Rough figures, taken from calculations and perturbed at random.

Turning to a carbon–vacancy defect pair (C_N–V_N) in beta-trisilicon tetranitride (No. 176), the approximate DFT (r2SCAN) E_bind (positive if bound) for (C_N–V_N)′′′ from C_N′ + V_N′′ amounts to -1.3 eV.
[approximate hybrid DFT (HSE06)] The E_bind (positive if bound) for Fermi energy at the valence band edge for an arsenic–indium defect pair (As_Ga–In_Ga) in zinc-blende gallium monoarsenide (No. 216) is -0.1 eV.
The approximate DFT (r2SCAN) result for the E_bind (positive if bound) for (Ge_Si–Zn_Si)′ from Ge_Si× + Zn_Si′ of a germanium–zinc defect pair (Ge_Si–Zn_Si) in c-elemental silicon is -0.19 eV.
The short answer is that the approximate hybrid DFT (HSE06) E_bind (positive if bound) for Fermi energy at the conduction band edge for a calcium–yttrium defect pair (Ca_Zr–Y_Zr) in monoclinic zirconium(IV) oxide (No. 14) is -0.13 eV.
The approximate hybrid DFT (HSE06) value of the E_bind (positive if bound) for (O_N–O_N)′′ from O_N′ + O_N′ for an oxygen–oxygen defect pair (O_N–O_N) in sinoite (disilicon dinitride oxide) is 0.55 eV.
The approximate hybrid DFT (HSE06) number for the E_bind (positive if bound) for Fermi energy at the conduction band edge of a silicon–hydrogen defect pair (Si_C–Hᵢ) in 4H-carborundum is 0.58 eV.
Note that the approximate DFT (r2SCAN) E_bind (positive if bound) for (Mg_Ga–Te_As)× from Mg_Ga′ + Te_As• for a magnesium–tellurium defect pair (Mg_Ga–Te_As) in zinc-blende gallium monoarsenide is about 0.19 eV.
